Surrogate-model predictions

* KCl(110) [Fm-3m] grown on HfSiO4(100) [I41/amd]: ML-r²SCAN+rVV10 separation work 0.78 J/m²
* Ce(111)/Si3N4(10−10) (β-silicon nitride structure): ML-r²SCAN+rVV10 (remark: this method failed its lab check) ideal work of separation (W_sep) 2.5 J/m²
* Pm-3m TiRu(110) on P4/nmm ZrSiSe(001): ML-r²SCAN+rVV10 separation work 1.96 J/m²
* Pnnm CaBr2(010) on I4/mmm Ba2HfS4(001): ML-r²SCAN+rVV10 separation work 0.36 J/m²
* MoTe2(001) [P21/m] grown on LaCu2(10-11) [P6/mmm]: ML-r²SCAN+rVV10 separation work 1.24 J/m²
* LiTl(100) [Pm-3m] grown on TbVO4(110) [I41/amd]: ML-r²SCAN+rVV10 (remark: this method failed a lab check: work of separation) separation work 1.45 J/m²
* Ta2Ni(101) [I4/mcm] grown on NiF2(100) [P42/mnm]: ML-r²SCAN+rVV10 (remark: this method failed a lab check: work of separation) separation work 1.43 J/m²
* Cr(110) on YB2(10−11) (aluminium diboride structure): ML-r²SCAN+rVV10 (remark: this method has passed no lab check, and failed one on pairs that react) ideal work of separation (W_sep) 3.81 J/m²